Surrogate-model predictions

formula	theory	work of separation [J m⁻²]
SrMoO₄(001) (I4₁/a) grown on BiOCl(001) (P4/nmm)	surrogate r2SCAN+rVV10	0.6